# ML estimates for possibly hypothetical materials (not calculations)

Calculations on Cs3 In1 O3 (P21/c) with ML-HSE06 yield a predicted energy band gap of 3.6 eV.

Calculations on SrCuC (C2/m) with ML-HSE06 yield a predicted energy band gap of 0.0 eV.

Calculations on Rb2BeO2 (C2/m) with ML-HSE06 yield a predicted energy band gap of 4.1 eV.

Calculations on Ac2 Ce1 S6 Tl3 (P-1) with ML-HSE06 yield a predicted energy band gap of 2.9 eV.

Calculations on O3 Sc1 Tm1 (P-3c1) with ML-PBE0 (remark: 4f levels left out) yield a predicted energy band gap of 7.0 eV.

With ML-GW (G0W0@r2SCAN), we obtain for B1 Ba1 K1 O3 (C2/m) a predicted energy band gap of 6.5 eV.

Calculations on H4 Li1 Na1 Zn1 (Cmcm) with ML-HSE06 yield a predicted energy band gap of 4.7 eV.

Calculations on In1 Mg1 S4 V1 (Imma) with ML-DD-r2SCANH with spin-orbit coupling yield a predicted energy band gap of 1.7 eV.

Calculations on K1 Sc1 Se2 (P-3m1) with ML-DD-RSH-CAM with spin-orbit coupling yield a predicted energy band gap of 2.6 eV.

With ML-HSE06, we obtain for Al1 Nb1 O6 Sn2 (P212121) a predicted energy band gap of 2.4 eV.

Calculations on Cu6 Mn9 O20 (C222) with ML-HSE06 yield a predicted energy band gap of 1.3 eV.

With ML-HSE06, we obtain for Cl7 K3 Mg2 (I4/mmm) a predicted energy band gap of 6.3 eV.

Calculations on CsKNaAlH2Cl4 (I-4m2) with ML-HSE06 yield a predicted energy band gap of 6.0 eV.

Calculations on Na2I2O5 (P21/c) with ML-HSE06 yield a predicted energy band gap of 4.1 eV.

Calculations on CdCrTiO6 (P42nm) with ML-HSE06 yield a predicted energy band gap of 1.5 eV.

With ML-HSE06, we obtain for V2O5 (P42/mnm) a predicted energy band gap of 2.4 eV.